Estimates, from a fitted model

For each compound: ML-estimated Debye θ [kelvin]; ML-estimated bulk modulus B [GPa]; ML-estimated volume per atom [Å³]
Sr2Eu2CaPtO8 (Pnma, no. 62) | 365 130 13.90
Sr0.96Ba0.04Pb3 | 135 37 31.1
Zn3Cr2(SiO4)3 | 628 180 10.00
ZrAlCl6 | 201 14 26.2
potassium iron arsenide KFeAs | 242 35 23.4
Li2Ru3H4W3O16 | 349 80 10.72
Mo5P1.51B1.49 | 475 280 12.77
CsCoS2H24O20 (Pa-3, no. 205) | 314 20 10.00
Al3B5H11Ge | 448 25 10.66
Tm-In-Pd compound Tm2InPd2 | 214 90 21.0
NdSbSeSO | 226 58 22.3
calcium erbium cobalt oxide CaErCo4O7 | 402 140 12.00
Co-Ir compound Co2Ir | 406 250 12.24
Yb-Ag compound YbAg4 | 193 77 20.0
CsMnRe6AsP8 | 353 120 16.94
sodium cadmium antimonide NaCd2Sb | 166 32 25.8
Zr0.6Hf0.4Ag | 268 120 19.52
CaCu1.674Ag0.186P2 (I4/mmm) | 333 80 16.31
Sr2CuTe0.23W0.77O6 | 371 140 12.43
tantalum silver selenide TaAgSe2 | 182 79 20.6
Ba0.81In0.19Pb3 | 127 35 32.3
Mo0.24Re0.76 | 346 330 14.89
CsTbGeS4 (P212121, no. 19) | 201 24 27.4
Zr-Ga-Pd compound Zr4GaPd (I422, no. 97) | 253 110 20.2
HoGe3O | 286 90 18.14
Tb-Mg-In compound TbMgIn | 287 58 25.2
titanium niobium selenide Ti0.39Nb0.61Se2 | 226 48 21.5
Zr-Au compound ZrAu2 | 223 160 18.28
copper zirconium sulfide CuZrS2 | 303 75 18.48
Pt-Al compound Pt9Al4 | 292 230 14.52
PrGeRh | 247 100 20.5
Zr4Cr2O (Fd-3m) | 301 150 17.01